Estimated by a model fitted to DFT

alpha-quartz SiO$_2$, complex formed by Ge at the Si position and vanadium in an interstitial position by ML-predicted HSE06 -> binding energy (positive if they attract) (Ge_Si(0) + vanadium_i(-1) → Ge_Si–vanadium_i(-1)) 1.79 eV
ferroelectric orthorhombic HfO$_2$, complex formed by S at the O position and Si at the O position by ML-estimated HSE06 -> binding energy (positive if they attract) (S_O(0) + Si_O(+6) → S_O–Si_O(+6)) 1.37 eV
rhombohedral LaAlO$_3$, complex formed by In at the La position and Sn at the Al position by ML-HSE06 -> binding energy (positive if they attract) (In_La(0) + Sn_Al(+1) → In_La–Sn_Al(+1)) 0.16 eV
monoclinic ZrO$_2$, complex formed by Li at the Zr position and an O self-interstitial by ML-HSE06 -> binding energy (positive if they attract) (Li_Zr(0) + O_i(0) → Li_Zr–O_i(0)) 1.68 eV
theta-Al2O3 in C2/m, vacancy of O next to interstitial Fe by ML-estimated HSE06 (remark: shallow levels aren't counted) -> transition level above valence band (0/-1) 6.17 eV
InP, complex formed by an In monovacancy and Fe in an interstitial position by estimated HSE06 (remark: shallow levels aren't counted) -> transition level above valence band (+1/0) 0.13 eV
4H-SiC in P63mc, Ga on Si's site next to interstitial Ni by surrogate HSE06 (remark: shallow levels aren't counted) -> transition level above valence band (+1/0) 0.54 eV
Si in Fd-3m, Zn migration by the vacancy mechanism, diamond-cubic, on Si's site, paired with a vacancy of Si, charge -1 by surrogate HSE06 -> migration barrier 1.37 eV